Estimated by a model fitted to DFT

According to ML-r2SCAN+rVV10, Cmcm ZrSi2(021) on Pnma IrGe(001) has an ideal work of separation of 2.99 J m⁻².
According to ML-r2SCAN+rVV10, Ho(0001) deposited on Sr3P2O8(0001) (remark: this method failed a lab check: work of separation) has an ideal work of separation of 0.85 J m⁻².
According to ML-r2SCAN+rVV10, TaAs(001) deposited on KBr(100) (remark: this method failed a lab check: work of separation) has an ideal work of separation of 0.26 J m⁻².
At the ML-r2SCAN+rVV10 level, Sc2Se3(001) deposited on CuInS2(110) shows an ideal work of separation of 1.18 J m⁻².
According to ML-r2SCAN+rVV10, P6/mmm NbAu2(11-20) on C2/m Pt3Si(10-1) has an ideal work of separation of 3.41 J m⁻².
At the ML-r2SCAN+rVV10 level, Al(111) deposited on NaBiO3(0001) (remark: this method failed a lab check: work of separation) shows an ideal work of separation of 5.94 J m⁻².
According to ML-r2SCAN+rVV10, TaO2(100) deposited on Ni3N(0001) has an ideal work of separation of 2.08 J m⁻².
At the ML-r2SCAN+rVV10 level, MoSi2(101) deposited on Ti3Al(10-10) shows an ideal work of separation of 4.11 J m⁻².
At the ML-r2SCAN+rVV10 level, Ta5Ge3(110) deposited on Ta(110) shows an ideal work of separation of 4.55 J m⁻².
At the ML-r2SCAN+rVV10 level, Bi(01-12) deposited on NaH(100) (remark: this method failed a lab check: work of separation) shows an ideal work of separation of 0.3 J m⁻².
At the ML-r2SCAN+rVV10 level, MoB2(10-14) deposited on AgScSe2(10-14) (remark: this method failed a lab check: work of separation) shows an ideal work of separation of 1.33 J m⁻².
According to ML-r2SCAN+rVV10, Cmcm YGe(010) on P213 RuSi(110) (remark: this method failed a lab check: work of separation) has an ideal work of separation of 2.7 J m⁻².
According to ML-r2SCAN+rVV10, Fe4N(100) deposited on Ir(111) has an ideal work of separation of 5.78 J m⁻².
At the ML-r2SCAN+rVV10 level, orthorhombic perovskite-structured YAlO3(010) with a V(110) overlayer (remark: this method failed a lab check: a work of adhesion's change between two substrates) shows an ideal work of separation of 3.09 J m⁻².
According to ML-r2SCAN+rVV10, HoS(100) deposited on SiS2(010) (remark: this method failed a lab check: work of separation) has an ideal work of separation of 0.66 J m⁻².
At the ML-r2SCAN+rVV10 level, P42/mnm RuO2(100) on Pnma GeSe(100) (remark: this method failed a lab check: work of separation) shows an ideal work of separation of 1.26 J m⁻².
According to ML-r2SCAN+rVV10, Os(0001) on Nb2O5(100) (B-type pentoxide structure) (remark: this method failed a lab check: a work of adhesion's change between two substrates) has an ideal work of separation of 1.54 J m⁻².
At the ML-r2SCAN+rVV10 level, BaS3(100) deposited on RbHoS2(0001) shows an ideal work of separation of 0.44 J m⁻².
At the ML-r2SCAN+rVV10 level, LaSn3(110) deposited on cubic C(110) (remark: this method failed a lab check: work of separation) shows an ideal work of separation of 2.65 J m⁻².
At the ML-r2SCAN+rVV10 level, Y3Ge4(001) deposited on PtIn2(111) shows an ideal work of separation of 1.69 J m⁻².
According to ML-r2SCAN+rVV10, Pt2Si(101) deposited on K2O(110) (remark: this method failed a lab check: work of separation) has an ideal work of separation of 1.26 J m⁻².
At the ML-r2SCAN+rVV10 level, Pm-3m VTc(110) on Cm B4C(010) (remark: this method failed a lab check: work of separation) shows an ideal work of separation of 4.59 J m⁻².
At the ML-r2SCAN+rVV10 level, TiSi2(111) (Fddd) deposited on MgPd(110) shows an ideal work of separation of 2.38 J m⁻².
At the ML-r2SCAN+rVV10 level, P63/mcm Zr5Al3C(0001) on Fm-3m Ir(111) shows an ideal work of separation of 5.08 J m⁻².
According to ML-r2SCAN+rVV10, CuAl2-structured Ta2Si(101) with a Ru(0001) overlayer (remark: this method has passed no lab check, and failed one on pairs that react) has an ideal work of separation of 5.14 J m⁻².
At the ML-r2SCAN+rVV10 level, HoTe(100) deposited on RbBr(100) (remark: this method failed a lab check: work of separation) shows an ideal work of separation of 0.22 J m⁻².
At the ML-r2SCAN+rVV10 level, VRh3(100) deposited on SrN2O6(110) (remark: this method failed a lab check: work of separation) shows an ideal work of separation of 1.62 J m⁻².
According to ML-r2SCAN+rVV10, Co2AlSi2(0001) deposited on AgBr(100) (remark: this method failed a lab check: work of separation) has an ideal work of separation of 1.14 J m⁻².
At the ML-r2SCAN+rVV10 level, TiO(20-1) deposited on Sc2C(0001) shows an ideal work of separation of 1.98 J m⁻².
At the ML-r2SCAN+rVV10 level, NiSi2(111) deposited on CoGe(100) shows an ideal work of separation of 2.45 J m⁻².
At the ML-r2SCAN+rVV10 level, ScB12(110) deposited on RbSmO2(10-14) (remark: this method failed a lab check: work of separation) shows an ideal work of separation of 1.59 J m⁻².
According to ML-r2SCAN+rVV10, Ba2NF(10-14) deposited on BeO(10-10) has an ideal work of separation of 0.54 J m⁻².